Estimates, from a fitted model

Columns: ML-estimated fundamental gap [electron volts]; ML-estimated thermal conductivity λ [W/(m K)]; ML-estimated ion-clamped dielectric constant; ML-estimated average atomic volume [Å³]
Y0.2Al1.8Te3: 1.85 1.12 7.0 31.9
Dy1 S6 Tl9: 1.22 0.51 9.6 27.9
Bi2 Cd2 O3 S2: 1.79 1.21 7.5 18.66
KLi0.4RbCu0.6Se3: 1.53 0.53 4.80 29.6
Eu2.85Mn0.15Bi4S9: 1.09 0.85 10.0 25.7
Br3 Cl3 Cs2 Sn1: 3.52 0.58 3.00 33.4
Cu1.7Zn0.3O: 1.98 2.47 6.7 12.65
Bi1 Er1 O8 P2: 4.41 2.09 3.56 13.01
Tb4GaSbTe9: 0.61 0.58 11.5 30.1
Ce1 Se6 Tl9: 0.72 0.414 13.3 29.6
Zn0.6Hg0.4Se: 1.00 1.08 7.9 24.8
As1 Te1 Y1 Zn1: 0.90 1.94 10.5 25.4
Dy1 Ga2 O7 V1: 3.25 2.38 3.76 12.49
O8 Rh1 Sb1 Sr4: 2.07 1.44 4.11 14.03
Al1 Na3 O8 V2: 3.46 2.52 3.19 12.71
GaSb0.83P0.17: 0.82 7.2 13.6 26.8